Machine-learning estimates, not calculations

[ML-r2SCAN+rVV10] hexagonal SrAg5(10-10)/orthorhombic Cu3Sn(100): work of separation per unit area = 1.85 J/m2
[ML-r2SCAN+rVV10] tetragonal LaOF(101)/rhombohedral KPrO2(0001): work of separation per unit area = 0.33 J/m2